Estimated by a model fitted to DFT

Calculations on P on N's site next to interstitial O in wurtzite GaN (P63mc) with ML-predicted hybrid DFT (HSE06) (remark: shallow levels aren't counted) yield a trap level E<sub>t</sub> − E<sub>v</sub> (0/-2) of 2.67 eV.
Calculations on a substitutional beryllium impurity at the gallium site next to a substitutional zirconium impurity at the gallium site in IGZO (InGaZnO<sub>4</sub>) (P2/m) (alloy in an ordered configuration) with ML-hybrid DFT (HSE06) (remark: shallow levels aren't counted) yield a trap level E<sub>t</sub> − E<sub>v</sub> (+1/0) of 0.39 eV.
Calculations on a substitutional gallium impurity at the zirconium site next to a substitutional phosphorus impurity at the zirconium site in baddeleyite (zirconia) with ML-hybrid DFT (HSE06) (remark: shallow levels aren't counted) yield a trap level E<sub>t</sub> − E<sub>v</sub> (+1/0) of 0.79 eV.
Calculations on a substitutional beryllium impurity at the silicon site next to a nitrogen interstitial in 4H-silicon carbide (P6<sub>3</sub>mc) with ML-hybrid DFT (HSE06) (remark: shallow levels aren't counted) yield a trap level E<sub>t</sub> − E<sub>v</sub> (+2/+1) of 0.13 eV.
With estimated hybrid DFT (HSE06), we obtain for a substitutional antimony impurity at the aluminum site next to a nickel interstitial in theta-alumina (C2/m) (remark: shallow levels aren't counted) a trap level E<sub>t</sub> − E<sub>v</sub> (+4/+3) of 1.3 eV.
Calculations on a substitutional iron impurity at the hafnium site next to a substitutional tungsten impurity at the hafnium site in polar orthorhombic hafnium oxide (Pca2<sub>1</sub>) with ML-predicted hybrid DFT (HSE06) (remark: shallow levels aren't counted) yield an acceptor ionization energy (0/-1) of 3.4 eV.
With ML-estimated hybrid DFT (HSE06), we obtain for a germanium substitutional next to a tellurium substitutional in carbon (C) (Fd-3m) (remark: shallow levels aren't counted) a trap level E<sub>t</sub> − E<sub>v</sub> (+2/+1) of 2.67 eV.
Calculations on a substitutional phosphorus impurity at the scandium site next to a substitutional selenium impurity at the oxygen site in cubic scandium oxide with estimated hybrid DFT (HSE06) (remark: shallow levels aren't counted) yield a trap level E<sub>t</sub> − E<sub>v</sub> (+6/+4) of 0.33 eV.
With surrogate hybrid DFT (HSE06), we obtain for Re on Si's site next to a vacancy of Si in Si2N2O (Cmc21) (remark: shallow levels aren't counted) a trap level E<sub>t</sub> − E<sub>v</sub> (+2/+1) of 0.34 eV.
Calculations on Al on Hf's site next to Al on Si's site in HfSiO4 (I41/amd) with ML-hybrid DFT (HSE06) (remark: shallow levels aren't counted) yield a trap level E<sub>t</sub> − E<sub>v</sub> (-1/-2) of 1.4 eV.
Calculations on a substitutional carbon impurity at the gallium site next to a substitutional tungsten impurity at the gallium site in cubic gallium arsenide with ML-hybrid DFT (HSE06) (remark: shallow levels aren't counted) yield a trap level E<sub>t</sub> − E<sub>v</sub> (+2/+1) of 0.75 eV.
Calculations on a substitutional magnesium impurity at the germanium site next to a nitrogen interstitial in zinc-blende SiGe (alloy in an ordered configuration) with ML-hybrid DFT (HSE06) (remark: shallow levels aren't counted) yield an acceptor ionization energy (0/-1) of 0.33 eV.
Calculations on a substitutional beryllium impurity at the lanthanum site next to a substitutional phosphorus impurity at the oxygen site in hexagonal lanthanum oxide (P-3m1) with ML-estimated hybrid DFT (HSE06) (remark: shallow levels aren't counted) yield a trap level E<sub>t</sub> − E<sub>v</sub> (+2/0) of 2.88 eV.
With ML-estimated hybrid DFT (HSE06), we obtain for a substitutional niobium impurity at the beryllium site next to a lithium interstitial in wurtzite beryllium oxide (remark: shallow levels aren't counted) a trap level E<sub>t</sub> − E<sub>v</sub> (+4/+3) of 1.95 eV.
Calculations on a substitutional magnesium impurity at the indium site next to a substitutional tantalum impurity at the indium site in zinc-blende indium phosphide (F-43m) with surrogate hybrid DFT (HSE06) (remark: shallow levels aren't counted) yield a trap level E<sub>t</sub> − E<sub>v</sub> (+1/0) of 1.25 eV.
Calculations on a substitutional aluminum impurity at the titanium site next to a chlorine interstitial in rutile titanium dioxide (P4<sub>2</sub>/mnm) with ML-hybrid DFT (HSE06) (remark: shallow levels aren't counted) yield an acceptor ionization energy (0/-1) of 2.13 eV.